Values estimated by a neural network for known or invented materials (not calculations):

When the (1-10) surface of La3Sc3N2O6 (space group P1) is calculated with ML-r2SCAN, the surface energy is 1.17 J/m².